Surrogate-model predictions

monoclinic HfO2, nearest-neighbor pair of a Li interstitial and substitutional Mo on the Hf sublattice; ML-predicted HSE06; binding energy for Mo_Hf(0) + Li_i(+1) → Mo_Hf–Li_i(+1): 0.13 eV
zinc-blende GaAs (space group F-43m), Ca_Ga-Si_Ga complex; ML-estimated HSE06; binding energy of the pair in charge state 0: 0.38 eV
2H-WSe2 (space group P63/mmc), one Ti atom in place of a host W atom and Be at an interstitial site side by side; ML-estimated HSE06; fixed-charge binding energy for Ti_W(-2) + Be_i(+2) → Ti_W–Be_i(0): 1.95 eV
α-Al2O3, Se in place of one O atom beside a Mg atom occupying an Al site; ML-estimated HSE06; binding energy of the neutral pair: 1.97 eV
zinc-blende SiGe (space group F-43m), Sb at a Si site paired with an extra, interstitial Ge atom, an ordered alloy; estimated HSE06; binding energy with the Fermi level at mid-gap: 0.05 eV
zinc-blende InP (space group F-43m), first-neighbour pair formed by a single B atom replacing In and substitutional S on the P site; ML-estimated HSE06; reaction energy gain for B_In(0) + S_P(+1) → B_In–S_P(+1): -0.06 eV
beta-Si3N4 (space group P63/m), Cd on Si's site next to Ge on Si's site; ML-estimated HSE06; binding energy for Cd_Si(-2) + Ge_Si(-2) → Cd_Si–Ge_Si(-4): -1.4 eV
tungstenite (WS2) (space group P63/mmc), La_W-Ti_W complex; surrogate HSE06; defect-pair binding energy for La_W(-1) + Ti_W(-1) → La_W–Ti_W(-2): 0.01 eV
monoclinic Ga2O3, complex of the Ga vacancy and a Ga vacancy; ML-HSE06; binding energy at E_F = the conduction band's bottom: -1.83 eV
HfSiO4 (space group I41/amd), silicon at a hafnium site next to a tantalum atom occupying a hafnium site; ML-predicted HSE06; binding energy associated with Si_Hf(+1) + Ta_Hf(+1) → Si_Hf–Ta_Hf(+2): -0.14 eV
wurtzite GaN, Ge substituting for Ga directly beside interstitial Li; ML-predicted HSE06; charge-neutral pair binding energy: -0.47 eV
bixbyite Y2O3, complex of a Li atom at an interstitial site and a Ni interstitial; surrogate HSE06; binding energy in the neutral charge state: 0.37 eV
zinc-blende AlAs, Mg occupying one Al site paired with the Al vacancy at nearest-neighbour distance; ML-HSE06; binding energy for Mg_Al(-1) + v_Al(-3) → Mg_Al–v_Al(-4): -0.99 eV
alpha-BeO, B-on-Be substitution immediately neighbouring Ga at a site normally held by O; surrogate HSE06; binding energy of the complex formed via B_Be(+1) + Ga_O(+1) → B_Be–Ga_O(+2): 1.13 eV
wurtzite ZnO, interstitial Zn and Ti on the Zn sublattice side by side; estimated HSE06; E_B (neutral): -0.06 eV
diamond (C), B on the C sublattice immediately neighbouring one Si atom in place of a host C atom; estimated HSE06; binding energy in the neutral charge state: 0.29 eV
anatase TiO2, Na on the Ti site next to a Si atom occupying an O site; ML-predicted HSE06; pair binding energy (Na_Ti(-3) + Si_O(+6) → Na_Ti–Si_O(+3)): 2.88 eV
hexagonal La2O3 (space group P-3m1), Be at an interstitial site immediately neighbouring a single B atom replacing La; surrogate HSE06; binding energy for B_La(0) + Be_i(0) → B_La–Be_i(0): 1.34 eV
alpha-quartz SiO2 (space group P3221), barium replacing a silicon atom paired with substitutional phosphorus on the oxygen sublattice; ML-predicted HSE06; reaction energy gain for Ba_Si(-1) + P_O(+1) → Ba_Si–P_O(0): 4.9 eV
zinc-blende ZnSe, N_Se-Na_Zn complex; ML-HSE06; binding energy (positive if they attract) (Fermi level at the conduction band's bottom): -0.12 eV
crystalline InGaZnO4, with Ga and Zn ordered in rows, one F atom in an interstitial position paired with Se occupying one O site at nearest-neighbour distance; estimated HSE06; pair binding energy (Se_O(+2) + F_i(+1) → Se_O–F_i(+3)): 1.92 eV
elemental silicon-I, substitutional vanadium next to Ni at an interstitial site; ML-DFT-HSE06; binding energy of the complex (neutral defects, positive if bound): 0.3 eV
zinc-blende ZnS, H at an interstitial site directly beside one Be atom in an interstitial position; estimated HSE06; energy released by the reaction Be_i(+2) + H_i(+1) → Be_i–H_i(+3): -0.78 eV
3C-SiC (space group F-43m), C_Si-Cl_C complex; ML-predicted HSE06; binding energy (positive if they attract) (C_Si(0) + Cl_C(+1) + e⁻ → C_Si–Cl_C(0)): 2.43 eV
alpha-quartz GeO2 (space group P3121), Mn on Ge's site next to Na on Ge's site; surrogate HSE06; binding energy (positive if they attract) (Mn_Ge(0) + Na_Ge(-2) → Mn_Ge–Na_Ge(-2)): 1.69 eV
2H-MoS2 (space group P63/mmc), Al_Mo-Zn_Mo complex; estimated HSE06; energy gain upon Al_Mo(-2) + Zn_Mo(-1) → Al_Mo–Zn_Mo(-3): 0.1 eV
rhombohedral LaAlO3, substitutional Ge on the Al site and the H_i defect side by side; ML-HSE06; binding energy (positive if they attract) (between neutral defects): 2.16 eV
c-In2O3, nearest-neighbour pair of the Cd_In substitutional defect and a single P atom replacing In; ML-predicted HSE06; defect-pair binding energy for Cd_In(0) + P_In(+2) → Cd_In–P_In(+2): 0.75 eV
sinoite (Si2N2O), Ga_Si-Zr_Si complex; surrogate HSE06; defect-pair binding energy for Ga_Si(-1) + Zr_Si(-2) → Ga_Si–Zr_Si(-3): -1.03 eV
HfZrO4 (space group Pc), Be on Zr's site next to Sc on Hf's site, an ordered alloy; ML-estimated HSE06; complex binding energy with E_F at the host's own trapped hole's level: 0.9 eV
bulk hexagonal BN, complex of chlorine in place of one nitrogen atom and phosphorus replacing a nitrogen atom; ML-predicted HSE06; binding energy (positive if they attract) (Fermi level at the valence band's top): -0.48 eV
rutile SnO2, S on O's site next to Zn on Sn's site; ML-predicted HSE06; binding energy (positive if they attract) (S_O(+6) + Zn_Sn(0) → S_O–Zn_Sn(+6)): 4.5 eV